## Gd2Bi2O7 (Fd-3m)
ML-r2SCAN+rVV10 results
remark: without LO-TO splitting
top zone-centre optical mode: 568 1/cm

## CoLiO7Rb6 (Cc)
ML-r2SCAN+U results
remark: without LO-TO splitting
top zone-centre optical mode: 797 1/cm